ZnB2Te4 in I4/m by ML-HSE06+D3 => density 6.2 g/cm3
Pd5B2/4H-SiC(000-1) interface by ML-r2SCAN with HSE06 band edges (remark: this method failed a lab check) => p-type Schottky barrier 2.0 eV
Na2CaF4 in P21/c by ML-r2SCAN => hole density-of-states effective mass 16 m₀
Mg2Li2S3 in C2/m, at 300 K by ML-r2SCAN => heat-capacity-weighted anharmonic linewidth (% of frequency) 3.2
Ac2OS2 in P-3m1 by ML-r2SCAN+rVV10 => electron effective mass along the c axis 0.9 m₀
Mg4CoAg4 in I4/mmm by ML-r2SCAN => magnetic energy difference ΔE = E_other − E_FM (lowest-energy other order) -16 meV per magnetic atom
YbSGe2 in Immm by ML-r2SCAN => opaque-surface solar absorptance α_sol 52 %
Ba2CaTbInBi4Pt5 in Imm2 by ML-r2SCAN => free-carrier plasma energy without interband screening 2.8 eV
Ba16Ca3YAu8 in Ima2 by ML-r2SCAN => N(E_F) 0.8 per eV per atom
PbAs4O12 in R-3 by ML-r2SCAN => C11 139 GPa
RuSi5O15 in P2_1/m by ML-r2SCAN+U+rVV10 => electron DOS mass m_de 19 m₀
BaIr8P4 in I4/m by ML-r2SCAN => optical dielectric constant (real part, 633 nm) 7